Sc7YTe12 [R-3m]
functional: ML-GW (G₀W₀@r2SCAN)
estimated electronic band gap: 1.35 eV

C10H13O11Pr [P-1]
functional: ML-HSE06
remark: 4f levels left out
estimated electronic band gap: 4.36 eV

CrInNa2F8 [Cmmm]
functional: ML-HSE06
estimated electronic band gap: 5.24 eV

Y2GeS [R-3m]
functional: ML-HSE06
estimated electronic band gap: 0.00 eV

InMoN3 [Pmc21]
functional: ML-HSE06
estimated electronic band gap: 1.96 eV

Np3Na8Rb4O15 [Cm]
functional: ML-HSE06
estimated electronic band gap: 3.33 eV

K2Nb6P3S6 [Pmc21]
functional: ML-HSE06
estimated electronic band gap: 0.00 eV

Rb3SI [P4/nmm]
functional: ML-HSE06
estimated electronic band gap: 2.74 eV

CsHLa2O4 [P1]
functional: ML-HSE06
estimated electronic band gap: 4.79 eV

Cu2Hf2RbCsSe6 [C2/m]
functional: ML-HSE06
estimated electronic band gap: 1.26 eV

SnSi15F64 [P-43m]
functional: an ML model of an optimally tuned hybrid with spin-orbit coupling
estimated electronic band gap: 11.26 eV

Zn3(AsO4)2·8H2O [C2/m]
functional: ML-HSE06
estimated electronic band gap: 5.40 eV

In3Si2AsP3Os3 [Cm]
functional: ML-HSE06
estimated electronic band gap: 0.11 eV

HfTlNa2CsO4 [Ima2]
functional: ML-HSE06
estimated electronic band gap: 4.13 eV

NH4CdF3 [P-4m2]
functional: ML-HSE06
estimated electronic band gap: 5.87 eV

Al2PS4 [I4/m]
functional: ML-HSE06
estimated electronic band gap: 2.69 eV

CoFe7Se8 [P4_2/mnm]
functional: ML-HSE06
estimated electronic band gap: 1.50 eV

Hg3Mg8SrS12 [P1]
functional: ML-HSEsol
estimated electronic band gap: 2.89 eV

KNa2H27C12O21 [P-1]
functional: ML-GW (G₀W₀@r2SCAN)
estimated electronic band gap: 6.32 eV

Sr5Si8N14 [Cc]
functional: ML-HSE06
estimated electronic band gap: 4.18 eV

GaNi8B15O32 [P1]
functional: ML-HSE06
estimated electronic band gap: 5.08 eV

NH4Ga4F12 [P3m1]
functional: ML-HSE06
estimated electronic band gap: 0.00 eV

Zn2LiBS4 [I-42m]
functional: ML-G0W0 with spin-orbit coupling
estimated electronic band gap: 4.49 eV

C9H8O4 [Pnnm]
functional: ML-HSE06
estimated electronic band gap: 3.72 eV

Te3Mo2O15 [Pnma]
functional: ML-HSE06
estimated electronic band gap: 3.35 eV

NaSbP2Se6 [P2_1]
functional: ML-G0W0 with spin-orbit coupling
estimated electronic band gap: 2.57 eV

As4Se [I4/m]
functional: ML-HSE06+D3
estimated electronic band gap: 0.00 eV

CoCu2GdBa2O7 [Pmmm]
functional: ML-HSE06
estimated electronic band gap: 1.66 eV

PbY2Te4 [P2/m]
functional: ML-HSE06
estimated electronic band gap: 1.62 eV

ruthenium disulphide [Pa-3]
functional: ML-GW (G₀W₀@HSE06)
estimated electronic band gap: 1.38 eV

RuAg3Br8 [C222]
functional: ML-HSE06+D3
estimated electronic band gap: 0.00 eV

LiZrAg6SbTe2Se5 [Cmcm]
functional: ML-HSE06
estimated electronic band gap: 1.10 eV